Machine-learning estimates, not calculations

crystal; functional; remark; W_sep [J m-2]
hexagonal Mo2GaC (0001) deposited on tetragonal Ba4As2O (101); ML-r²SCAN+rVV10; this method failed a lab check: work of separation; 1.72
CuZn (110) coating on B-ended aluminium diboride-type TaB2 (0001); ML-r²SCAN+rVV10; this method has passed no lab check, and failed one on pairs that react; 2.56